Machine-learning estimates (not simulated directly)

Formula & Symmetry & Functional & Result \\
\hline
tetragonal Mo$_{2}$BiLiO$_{8}$ & I$\bar{4}$, No. 82 & ML-r²SCAN & size of hydrostatic d 0.00 pC/N \\
cubic Au$_{20}$Ga$_{20}$Sc$_{6}$Ca$_{9}$ & I$\bar{4}$3m, No. 217 & ML-r²SCAN & Poisson ratio 0.332 \\
ZrSnTe4 & Cmc21 & ML-r2SCAN+rVV10 and r2SCAN & largest clamped film e31f 0.262 C/m² \\
cubic CoV$_{3}$ & Pm$\bar{3}$n, No. 223 & ML-r²SCAN & zero point energy 44.0 meV/atom \\
rhombohedral NpNbSSe & R3m, No. 160 & ML-r2SCAN+rVV10 & least unscreened plasma energy over polarisations 1.19 eV \\
monoclinic Rh$_{2}$PtIr$_{2}$MgCa$_{10}$ & C2, No. 5 & ML-r²SCAN & unscreened plasma energy of free electrons 2.30 eV \\
orthorhombic AlGaPt$_{4}$In$_{2}$ & Amm2, No. 38 & ML-r²SCAN & elastic constant (C13) 113 GPa \\
tetragonal VGa$_{3}$Sr$_{4}$S$_{12}$ & P4/mmm, No. 123 & ML-HSE06 & refractive index 2.46 \\